Estimated by a model fitted to DFT

ML-r2SCAN+rVV10 predicts that the hexagonal Pd2Si(10-10)/hexagonal Tc(10-11) interface has a work of separation per unit area of 4.37 J/m^2.
ML-r2SCAN+rVV10 gives P4/mmm FeNi(101) on P63/mmc WSe2(0001) (remark: this method failed a lab check: work of separation) a work of separation per unit area of 0.96 J/m^2.
ML-r2SCAN+rVV10 gives a film of Ir(111) on MgF2(110) (rutile type) (remark: this method failed a lab check: a work of adhesion's change between two substrates) an interface separation energy of 0.59 J/m^2.
ML-r2SCAN+rVV10 predicts that the tetragonal ZrSiSe(001)/tetragonal Ta2B(211) interface has a work of separation per unit area of 1.81 J/m^2.
ML-r2SCAN+rVV10 gives the tetragonal MoSi2(001)/cubic CeO2(110) interface (remark: this method failed a lab check: work of separation) a work of separation per unit area of 1.79 J/m^2.
ML-r2SCAN+rVV10 gives the orthorhombic W2C(010)/cubic Ag2O(110) interface (remark: this method failed a lab check: work of separation) a work of separation per unit area of 3.83 J/m^2.
ML-r2SCAN+rVV10 predicts that I4mm Pb2ZrTiO6(100) [perovskite (110)] on P4/nmm TmOI(001) has a work of separation per unit area of 0.32 J/m^2.
ML-r2SCAN+rVV10 predicts that the orthorhombic ScAlN2(100) [wurtzite (11-20)]/4H SiC(10-10) interface has a work of separation per unit area of 2.54 J/m^2.
ML-r2SCAN+rVV10 predicts that the cubic SrMg(111)/tetragonal TiAlN2(110) [rock salt (100)] interface has a work of separation per unit area of 0.99 J/m^2.
ML-r2SCAN+rVV10 gives R-3m BaNiF6(11-20) on R-3m Ba2PCl(10-14) a work of separation per unit area of 2.45 J/m^2.
ML-r2SCAN+rVV10 predicts that a film of Sb(0001) on MgF2(100) (rutile type) (remark: this method failed a lab check: a work of adhesion's change between two substrates) has an interface separation energy of 0.21 J/m^2.
ML-r2SCAN+rVV10 predicts that a film of Ta(110) on TaC(001) (rock salt type) (remark: this method has passed no lab check, and failed one on pairs that react) has an interface separation energy of 3.95 J/m^2.
ML-r2SCAN+rVV10 gives the orthorhombic NbB(010)/tetragonal NbP(103) interface a work of separation per unit area of 4.54 J/m^2.
ML-r2SCAN+rVV10 predicts that Fm-3m Al(110) on P63/mmc Tc(10-11) has a work of separation per unit area of 4.26 J/m^2.
ML-r2SCAN+rVV10 gives the cubic LaCd(110)/orthorhombic BaTiO3(100) interface (remark: this method failed a lab check: work of separation) a work of separation per unit area of 1.73 J/m^2.
ML-r2SCAN+rVV10 predicts that the tetragonal HfH2(101)/tetragonal BaWO4(101) interface (remark: this method failed a lab check: work of separation) has a work of separation per unit area of 0.68 J/m^2.